Calculated results with some random noise added

crystal & symmetry & case & method & remark & result \\
\hline
LaAlO3 & R-3c & Sb migration by the interstitial mechanism, rhombohedral, charge +1 & approximate DFT-r2SCAN & r2SCAN's barrier changed by -0.58 eV from the smaller supercell to the larger, so it may not be converged in the cell's size; The lowest form's or the saddle's largest moves, in the smaller cell and then in HSE06, add up to over 0.8 Å, so HSE06's value is less sure & migration barrier (in all three dimensions) 1.64 eV \\
Al2O3 & C2/m & Ag migration by the interstitial mechanism, θ-phase, charge +1 & approximate DFT-r2SCAN & The lowest form's or the saddle's largest moves, in the smaller cell and then in HSE06, add up to over 0.8 Å, so HSE06's value is less sure & migration barrier (along [0 1 0]) 0.31 eV \\
orthorhombic disilicon dinitride oxide & - & interstitial Au (Auᵢ) diffusion, singly positive & approximate DFT-r2SCAN & - & migration barrier (along [0 0 1]) 0.72 eV \\
bulk 2H-tungsten disulfide & - & interstitial Cl (Clᵢ) diffusion, singly positive & approximate DFT-HSE06 & - & migration barrier (within the (0 0 1) plane) 0.18 eV \\
rhombohedral yttrium oxyfluoride & - & interstitial Ar (Arᵢ) diffusion, net charge 0 & approximate DFT-r2SCAN & - & migration barrier (within the (0 0 1) plane) 0.99 eV \\
ZnS & F-43m & N migration by the interstitial mechanism, zinc-blende, charge +1, unpaired electrons: 2 & approximate DFT-HSE06 & If the spin changes on the way, to 0 unpaired electrons, the barrier in r2SCAN could be as low as 1.32 eV; If the spin changes on the way, to 0 unpaired electrons, the barrier in HSE06 could be as low as 1.35 eV; In r2SCAN, in the smaller cell, this record's own spin lies at only 1.59 eV at the highest saddle of the path with 0 unpaired electrons & migration barrier (in all three dimensions) 1.73 eV \\
zinc-blende gallium arsenide & - & interstitial Mo (Moᵢ) diffusion, doubly positive, unpaired electrons: 2 & approximate DFT-HSE06 & If the spin changes on the way, to 4 unpaired electrons, the barrier in r2SCAN could be as low as 1.17 eV; If the spin changes on the way, to 4 unpaired electrons, the barrier in HSE06 could be as low as 1.20 eV & migration barrier (in all three dimensions) 1.85 eV \\
tetragonal tin monoxide & - & interstitial Ta (Taᵢ) diffusion, doubly positive, unpaired electrons: 1 & approximate DFT-r2SCAN & r2SCAN's barrier changed by +0.33 eV from the smaller supercell to the larger, so it may not be converged in the cell's size; In r2SCAN a form with the displaced host atom further from the guest, or the host further rearranged, lies up to 0.5 eV below the lowest compact form & migration barrier (within the (0 0 1) plane) 2.12 eV \\
hcp titanium & - & migration of the Re(Ti)–V(Ti) pair & approximate DFT-r2SCAN & - & migration barrier (within the (0 0 1) plane) 1.01 eV \\
ZrO2 & P21/c & C migration by the interstitial mechanism, monoclinic, charge -2 & approximate DFT-HSE06 & - & migration barrier (within the (1 0 0) plane) 2.33 eV \\
fcc aluminum & - & interstitial F (Fᵢ) diffusion & approximate DFT-r2SCAN & - & migration barrier (in all three dimensions) 0.54 eV \\
Nb & Im-3m & F migration by the interstitial mechanism, bcc & approximate DFT-r2SCAN & - & migration barrier (in all three dimensions) 0.35 eV \\
wurtzite beryllium oxide & - & migration of the Ga(Be)–V(Be) pair, singly negative & approximate DFT-HSE06 & - & migration barrier (within the (0 0 1) plane) 0.96 eV \\
zircon-type ZrSiO₄ & - & migration of the S(O)–V(O) pair, net charge 0 & approximate DFT-HSE06 & At the highest saddle the closed shell isn't the lowest electronic state & migration barrier (in all three dimensions) 4.31 eV \\
HfSiO4 & I41/amd & In migration by the interstitial mechanism, zircon-type, charge +3 & approximate DFT-r2SCAN & - & migration barrier (along [0 0 1]) 0.43 eV \\
hexagonal boron nitride & - & interstitial Zn (Znᵢ) diffusion, net charge 0 & approximate DFT-r2SCAN & - & migration barrier (within the (0 0 1) plane) 0.29 eV \\